Estimated by a model fitted to DFT

With estimated r2SCAN+rVV10, we obtain for a PtSb(10-10) (P6_3/mmc)/Pd7Se4(110) (P2_12_12) stack an ideal work of separation of 1.68 J/m².

With estimated r2SCAN+rVV10, we obtain for a Pt6Si5(001) (P2_1/m)/Mg(10-10) (P6_3/mmc) stack an ideal work of separation of 2.66 J/m².

With estimated r2SCAN+rVV10, we obtain for a ThTe(110) (Pm-3m)/SiO2(10-10) (P3_221) stack (remark: this method failed a lab check: work of separation) an ideal work of separation of 2.8 J/m².

Calculations on an Ag(111) (Fm-3m)/TiC(100) (Fm-3m) stack with estimated r2SCAN+rVV10 yield an ideal work of separation of 1.64 J/m².

Calculations on Pnma Cr3C2(001) on Pmmn Cu3Sn(001) with estimated r2SCAN+rVV10 yield an ideal work of separation of 3.05 J/m².

With estimated r2SCAN+rVV10, we obtain for the interface between Pb(111) and YF3(001) (remark: this method failed a lab check: a work of adhesion's change between two substrates) an ideal work of separation of 0.39 J/m².

With estimated r2SCAN+rVV10, we obtain for a PrHg(111) (Pm-3m)/AuSn4(010) (Ccce) stack an ideal work of separation of 2.06 J/m².

With estimated r2SCAN+rVV10, we obtain for a Ru(10-10) (P6_3/mmc)/Ba2Nb5O9(001) (P4/mmm) stack an ideal work of separation of 2.65 J/m².

Calculations on a Be2C(111) (Fm-3m)/Cu2CdGeTe4(103) (I-42m) stack with estimated r2SCAN+rVV10 yield an ideal work of separation of 0.66 J/m².

With estimated r2SCAN+rVV10, we obtain for Pm-3n Nb3Sn(110) on Ibam Ba2ZnBi2(010) (remark: this method failed a lab check: work of separation) an ideal work of separation of 1.47 J/m².

Calculations on a ZrSi2(010) (Cmcm)/CoGe(001) (C2/m) stack with estimated r2SCAN+rVV10 yield an ideal work of separation of 4.77 J/m².

Calculations on P63/mmc Nb4AlC3(0001) on I-4 Zr3Te(100) with estimated r2SCAN+rVV10 yield an ideal work of separation of 3.06 J/m².

With estimated r2SCAN+rVV10, we obtain for a NbP(101) (I4_1md)/YSF(0001) (P6_3/mmc) stack (remark: this method failed a lab check: work of separation) an ideal work of separation of 0.95 J/m².

With estimated r2SCAN+rVV10, we obtain for the interface between Ce(001) and VB(111) (remark: this method has passed no lab check, and failed one on pairs that react) an ideal work of separation of 3.33 J/m².

Calculations on a NbPd3(112) (I4/mmm)/InBi(102) (P4/nmm) stack with estimated r2SCAN+rVV10 yield an ideal work of separation of 2.04 J/m².

With estimated r2SCAN+rVV10, we obtain for P63/mmc Ta3AlC2(0001) on Pnma PtGe(101) an ideal work of separation of 4.14 J/m².